crystal	space group	method	mean electron effective mass [m_e]
C6F10KLiO8	I4/mcm	ML-r2SCAN+rVV10	3.0
CaN2O2Zr2	Cmc2_1	ML-DFT-r2SCAN	0.78
Ca3O10Rb2Si3	C2/c	ML-DFT-r2SCAN	0.47
AgBa2F12Ni3	C2/m	ML-r2SCAN+U	8.2
Cs3O12SrTe3U	Cc	ML-DFT-r2SCAN	15.3
Ca3Ga2Cr12Se24	I-4m2	ML-DFT-r2SCAN	0.39
K3La4Nb3O33Ti9	Pmn2_1	ML-DFT-r2SCAN	1.06
Cl8GeIn2	R-3m	ML-r2SCAN+rVV10	0.63
CdF9K3Mg2	P-3m1	ML-r2SCAN+U	0.61
Ca2Cs6H12Mg	I4/mcm	ML-DFT-r2SCAN	0.72
BeBr5CaNa	C2/c	ML-r2SCAN+rVV10	0.42
Ba2NNbO3	Pnma	ML-DFT-r2SCAN	0.99
MgMnGa2S6	R3	ML-r2SCAN+U	1.88
Li2TiN2	Ibca	ML-DFT-r2SCAN	0.94
OSe2SnSr	P2_12_12_1	ML-DFT-r2SCAN	0.31
H10O8S	P-42_1c	ML-r2SCAN+rVV10	0.55
Lu3CuSiSe7	P63	ML-DFT-r2SCAN	0.61
F12HfZn2Zr	C2/m	ML-r2SCAN+U	2.17
GeK4Se6Si	P1	ML-r2SCAN+rVV10	1.54
LiLuMg2Cd4Te8	P-3m1	ML-r2SCAN+rVV10	0.29
Br6CsMgRb3	R-3c	ML-r2SCAN+rVV10	0.36
C18H18O5	C2	ML-r2SCAN+rVV10	8.6
GaMn3O10Sr4	Pma2	ML-r2SCAN+U	0.85
I12K2MnNa2Sn	P2_1/m	ML-r2SCAN+U+rVV10	1.17
Mg4SSe2Te	P-4m2	ML-DFT-r2SCAN	0.251
HfK2MgS4	P2/m	ML-DFT-r2SCAN	0.62
Br4Cl2SnV2	C2/m	ML-r2SCAN+rVV10	1.25
BrCl5K6	C2/m	ML-DFT-r2SCAN	0.43
Cu2MgSnSeS3	Cm	ML-HSE06 with spin–orbit coupling	0.184
Lu2O5Ru	Cm	ML-DFT-HSE06	3.8
Ba3HfO9Pb2	P1	ML-DFT-r2SCAN	0.38
AgK3O8Os2	C2/m	ML-DFT-r2SCAN	8.8